Estimates from a network trained on simulations for known or invented materials (not first-principles results)

Within ML-r2SCAN+rVV10, the ZrSiS/single-layer Bi₂Se₃ junction is found to have a unrelaxed work of separation of 0.3 J/m². Dy2S3 (Ia-3) was studied in ML-DFT-r2SCAN, where its electron effective mass equals 0.6 electron masses. amorphous Zr₅₆Al₃₀B₁₄ was studied in ML-DFT-r2SCAN (remark: a learned potential made the glass), where its formation energy equals -0.3 eV/atom. Within ML-DFT-HSE06, monoclinic PrY₂InO₆ (P2₁/c) (remark: 4f levels left out) is found to have an estimated band gap of 5.2 eV. Within an ML model of a dielectric-dependent hybrid + spin-orbit coupling, the interface of β-In₀.₅Ga₁.₅O₃ with β-Al₀.₅Ga₁.₅O₃ grown on β-Ga₂O₃(001) (remark: this method failed a lab check) is found to have an electron barrier from the first layer into the second of 0.7 eV. Within ML-r2SCAN with hybrid band edges, an a-Nb₀.₆Si₀.₄O₂.₃/InAs stack (remark: a learned potential made the glass; this method failed a lab check) is found to have an electron barrier of 2.4 eV. orthorhombic GdY₂NbS₂O₅ (P222₁) was studied in ML-r2SCANh, where its static dielectric constant equals 19. Within ML-DFT-r2SCAN, hexagonal Ti₆RuAs₂ (P6̄2m) is found to have an estimated band gap of 0.0 eV. tetragonal Al₂GeTe (I4̄2d) was studied in ML-r2SCAN+rVV10, where its mean lattice thermal conductivity with one isotope of each element at 300 K by the Boltzmann equation in r2SCAN equals 24 W/(m K). Within ML-r2SCAN with HSE06 band edges, a ScSe/GaAs(001) Schottky contact (remark: this method failed a lab check) is found to have an electron barrier of 0.7 eV. crystalline Pd3Ir on amorphous HfO2 was studied in ML-DFT-r2SCAN (remark: a learned potential made the glass), where its unrelaxed work of separation equals 1.3 J/m². Within ML-DFT-r2SCAN, Li2Sc2Hf3N6 (R-3m) is found to have a plasma frequency of 4.0 eV. Within ML-DFT-r2SCAN, triclinic Nb₂BrClO₄ (P1̄) (at 300 K) is found to have an isotopically pure lattice thermal conductivity of 5 W/(m K). the a-ZrO₂–crystalline NiW interface, with 4.5 O/nm² at the interface was studied in ML-DFT-r2SCAN (remark: a learned potential made the glass), where its unrelaxed work of separation equals 3.1 J/m². Al(111) bonded to wolframite-type MgWO₄(010) was studied in ML-r2SCAN+rVV10 with HSE06 band edges, where its electron barrier equals 0.4 eV. Within ML-r2SCAN+rVV10, orthorhombic Sr₃Ca₉Ge₄I₈ (Pnma) is found to have a formation energy of -1.4 eV per atom.